According to ML-r2SCAN+rVV10, CuBi₂Sb₇S₂O₁₂ in C2/m has an energy of zero-point lattice vibrations of 51.1 meV per atom. At the ML-r²SCAN level, Ca3CuIrO6 in R3m shows an energy of zero-point lattice vibrations of 57.8 meV per atom. At the ML-r²SCAN level, Ba₂La₂GaSn₃ intermetallic in P3̄m1 shows an energy of zero-point lattice vibrations of 16.5 meV per atom. At the ML-r²SCAN level, CaRhSn₂ intermetallic in C2/c shows an energy of zero-point lattice vibrations of 24.5 meV per atom. At the ML-r²SCAN level, cobalt scandium oxide (CoSc₂O₄) in P4₁22 shows an energy of zero-point lattice vibrations of 66.1 meV per atom. At the ML-r2SCAN+rVV10 level, Al2AsP in R3m shows an energy of zero-point lattice vibrations of 51.3 meV per atom. At the ML-r²SCAN level, magnesium beryllium oxide (Mg₂BeO₃) in Cmc2₁ shows an energy of zero-point lattice vibrations of 88 meV per atom. According to ML-r²SCAN, Pr2ZrH6 in Fm-3m has an energy of zero-point lattice vibrations of 135 meV per atom.